Surrogate-model predictions

Task: estimate the surrogate HSE06 result for Clᵢ-Niᵢ in Si.
Answer: binding energy (positive if they attract) (Cl_i(0) + Ni_i(0) → Cl_i–Ni_i(0)) 0.32 eV

Task: estimate the surrogate HSE06 result for Lu_Hf-Mg_Hf in monoclinic HfO₂.
Answer: binding energy (positive if they attract) (Lu_Hf(-1) + Mg_Hf(+1) → Lu_Hf–Mg_Hf(0)) 0.74 eV

Q: What does surrogate HSE06 give for In on Ga's site next to interstitial Cr in zinc-blende GaAs (F-43m)?
A: The binding energy (positive if they attract) (In_Ga(0) + Cr_i(+1) → In_Ga–Cr_i(+1)) is 0.08 eV.

Q: What does ML-HSE06 give for C on N's site next to Hf on Ga's site in wurtzite GaN (P63mc)?
A: The binding energy (positive if they attract) (C_N(0) + Hf_Ga(+1) → C_N–Hf_Ga(+1)) is 0.03 eV.

Q: What does surrogate HSE06 give for In_Al-Si_Al in AlN (aluminum nitride)?
A: The binding energy (positive if they attract) (In_Al(0) + Si_Al(+1) → In_Al–Si_Al(+1)) is 0.07 eV.

Task: estimate the estimated HSE06 result for a vacancy of O next to interstitial Na in alpha-quartz SiO2 (P3221).
Answer: binding energy (positive if they attract) (v_O(0) + Na_i(+1) → v_O–Na_i(+1)) -0.02 eV

Q: What does ML-predicted HSE06 give for C_Ga-C_O in monoclinic Ga₂O₃?
A: The binding energy (positive if they attract) (Fermi level at mid-gap) is 2.08 eV.

Task: estimate the estimated HSE06 result for Mg on Zr's site next to Se on O's site in HfZrO4 (Pc) (an ordered alloy).
Answer: binding energy (positive if they attract) (Mg_Zr(-2) + Se_O(0) → Mg_Zr–Se_O(-2)) 0.54 eV